Formula & Space group & Case & Method & Remark & Result \\
\hline
Ba2ScAlTe5 & Cmc21 & K on Ba's site, in the growth that favours it most & ML-r2SCAN with HSE06 band edges & further charges may be stable & formation energy with the Fermi level at midgap 0.05 eV \\
SRO (SrRuO$_{3}$) & Pnma, #62 & Ru$_{\mathrm{i}}$, Δμ at the growth limit of lowest defect ΔH$_{f}$ & ML-r2SCAN with HSE06 band edges & further charges may be stable & formation energy with the Fermi level at midgap 5.38 eV \\
zinc tin nitride (ZnSnN$_{2}$) & Pna2$_{1}$, #33 & Zr$_{\mathrm{Sn}}$ & an ML model of the study of a defect (r2SCAN, against HSE06's band edges) & further charges may be stable & defect formation energy for a midgap Fermi level, minimized over the allowed atomic chemical potentials 0.55 eV \\
Ag1 Fe2 Hg1 S4 & I$\bar{4}$2m, #121 & Fe$_{\mathrm{Hg}}$, Δμ at the growth limit of lowest defect ΔH$_{f}$ & ML-r2SCAN with HSE06 band edges & further charges may be stable & formation energy with the Fermi level at midgap 0.13 eV \\
lithium trivanadate (LiV$_{3}$O$_{8}$) & P2$_{1}$/c, #14 & Rh$_{\mathrm{V}}$ & an ML model of the study of a defect (r2SCAN, against HSE06's band edges) & further charges may be stable & defect formation energy for a midgap Fermi level, minimized over the allowed atomic chemical potentials 2.04 eV \\
B1 Co2 Na6 P1 Se12 Zn3 & P$\bar{1}$, #2 & F$_{\mathrm{i}}$ & an ML model of the study of a defect (r2SCAN+rVV10, against HSE06's band edges) & further charges may be stable & defect formation energy for a midgap Fermi level, minimized over the allowed atomic chemical potentials 0.92 eV \\
calcium tungstate (CaWO$_{4}$) & I4$_{1}$/a, #88 & Ag$_{\mathrm{i}}$ & an ML model of the study of a defect (r2SCAN, against HSE06's band edges) & further charges may be stable & defect formation energy for a midgap Fermi level, minimized over the allowed atomic chemical potentials 2.95 eV \\
Ir1 Sb1 Se1 & P2$_{1}$3, #198 & H$_{\mathrm{i}}$, Δμ at the growth limit of lowest defect ΔH$_{f}$ & ML-r2SCAN with HSE06 band edges & further charges may be stable & formation energy with the Fermi level at midgap 1.44 eV \\